Estimates, from a fitted model

Columns: ML-estimated dielectric constant; ML-estimated Debye temperature Θ_D [kelvin]; ML-estimated thermal conductivity k [W/(cm K)]
TbTiNbO6 (Pnma, #62), 31.5 490 0.020